# Properties predicted by machine learning for materials that may not exist (not calculations)

Calculations on Ca2NiN2 [I4/mmm] with ML-DFT (r2SCAN) yield a F_vib including zero-point energy at 200 K of 45 meV/atom.
With ML-DFT (r2SCAN), we obtain for NaBC4O8 [Cmcm] a F_vib including zero-point energy at 200 K of 115 meV/atom.
Calculations on BiP2RhO8 [I41/amd] with ML-DFT (r2SCAN) yield a F_vib including zero-point energy at 200 K of 78 meV/atom.
Calculations on Ta8InTe [P4/mmm] with ML-r2SCAN+rVV10 yield a F_vib including zero-point energy at 200 K of -6 meV/atom.
Calculations on ZnFeSe2 [P3m1] with ML-r2SCAN+rVV10 yield a F_vib including zero-point energy at 200 K of 2 meV/atom.
Calculations on AlAsSeS3 [P1] with ML-DFT (r2SCAN) yield a F_vib including zero-point energy at 200 K of 22 meV/atom.
With ML-r2SCAN+U, we obtain for Ba2MnHfO6 [C2/m] a F_vib including zero-point energy at 200 K of 44 meV/atom.
Calculations on Ta5Co [Cmmm] with ML-DFT (r2SCAN) yield a F_vib including zero-point energy at 200 K of -1 meV/atom.
Calculations on Cu2Mo3O8 [P-1] with ML-r2SCAN+U yield a F_vib including zero-point energy at 200 K of 57 meV/atom.
Calculations on GeV4Te4Se4 [F-43m] with ML-DFT (r2SCAN) yield a F_vib including zero-point energy at 200 K of 3 meV/atom.
Calculations on Rb2O [R-3m] with ML-r2SCAN+rVV10 yield a F_vib including zero-point energy at 200 K of -11 meV/atom.
With ML-r2SCAN+rVV10, we obtain for Li2SnI6 [Fm-3m] a F_vib including zero-point energy at 200 K of -25 meV/atom.
With ML-r2SCAN+rVV10, we obtain for BaLiGdThTl4Se7 [Cmcm] a F_vib including zero-point energy at 200 K of -24 meV/atom.
With ML-r2SCAN+rVV10, we obtain for Sr2ZnSb2 [Ibam] a F_vib including zero-point energy at 200 K of -16 meV/atom.
Calculations on AuScS2 [R3m] with ML-DFT (r2SCAN) yield a F_vib including zero-point energy at 200 K of 8 meV/atom.
With ML-DFT (r2SCAN), we obtain for Sr3Al(BO3)3 [C2/c] a F_vib including zero-point energy at 200 K of 84 meV/atom.
Calculations on ZnIn2Se4 [P-42m] with ML-r2SCAN+rVV10 yield a F_vib including zero-point energy at 200 K of -5 meV/atom.
Calculations on RbSbO3 [R3m] with ML-DFT (r2SCAN) yield a F_vib including zero-point energy at 200 K of 46 meV/atom.
Calculations on Sc2SnSe [R-3m] with ML-DFT (r2SCAN) yield a F_vib including zero-point energy at 200 K of 5 meV/atom.
Calculations on CaTa2O3(VO4)2 [C2/c] with ML-DFT (r2SCAN) yield a F_vib including zero-point energy at 200 K of 61 meV/atom.
Calculations on Pr2V2O7Cl2 [C2/m] with ML-DFT (r2SCAN) yield a F_vib including zero-point energy at 200 K of 48 meV/atom.
With ML-DFT (r2SCAN), we obtain for ZnAl2S4 [I-42m] a F_vib including zero-point energy at 200 K of 35 meV/atom.
With ML-r2SCAN+U, we obtain for VAsO4 [Cmcm] a F_vib including zero-point energy at 200 K of 71 meV/atom.
Calculations on BaBiAgTe3 [P63/mmc] with ML-r2SCAN+rVV10 yield a F_vib including zero-point energy at 200 K of -33 meV/atom.
With ML-DFT (r2SCAN), we obtain for Sr6NbO8 [Fm-3m] a F_vib including zero-point energy at 200 K of 29 meV/atom.
Calculations on CdInGeAs3 [P-4m2] with ML-r2SCAN+rVV10 yield a F_vib including zero-point energy at 200 K of -2 meV/atom.
Calculations on BiAlSe [P213] with ML-DFT (r2SCAN) yield a F_vib including zero-point energy at 200 K of -3 meV/atom.
With ML-DFT (r2SCAN), we obtain for Cu2GaBS4 [I-4] a F_vib including zero-point energy at 200 K of 36 meV/atom.
With ML-DFT (r2SCAN), we obtain for Y7Sc2SiB7Rh24 [Pmmm] a F_vib including zero-point energy at 200 K of 21 meV/atom.
Calculations on AgHgS3 [R-3] with ML-r2SCAN+rVV10 yield a F_vib including zero-point energy at 200 K of -4 meV/atom.
With ML-DFT (r2SCAN), we obtain for Sc6InCo2Ge5Se20 [Pm] a F_vib including zero-point energy at 200 K of 2 meV/atom.
With ML-r2SCAN+U, we obtain for Mn4Co2SeNO14 [P21/c] a F_vib including zero-point energy at 200 K of 73 meV/atom.